Estimated by a model fitted to DFT

ML-estimated hybrid DFT (HSE06) run on monoclinic hafnium oxide, (N_O + Na_Hf) complex finished: binding energy (positive if they attract) (N_O(+2) + Na_Hf(-3) → N_O–Na_Hf(-1)) = 2.31 eV